Rough figures, taken from calculations and perturbed at random

## polar orthorhombic HfO2 in No. 29, Sr_{Hf}–Al_{Hf}
approximate HSE06 results
remark: the host may rearrange around Al_Hf–Sr_Hf(0)
Eb (positive = bound) for neutral defects: 1.58 eV

## GaN (gallium nitride), Cd_{Ga}–Cd_{Ga}
approximate HSE06 results
Eb (positive = bound) for Cd_{Ga}^{0} + Cd_{Ga}^{+} -> (Cd_{Ga}–Cd_{Ga})^{+}: 0.16 eV

## β-Ga2O3 in No. 12, Si_{Ga}–S_{O}
approximate HSE06 results
remark: S_O–Si_Ga(+7) may not be converged; the host may rearrange around S_O–Si_Ga(+7); S_O(+4) may not be converged; the host may rearrange around S_O(+4)
Eb (positive = bound) for S_{O}^{4+} + Si_{Ga}^{+} + 2 h⁺ -> (S_{O}–Si_{Ga})^{7+}: -1.14 eV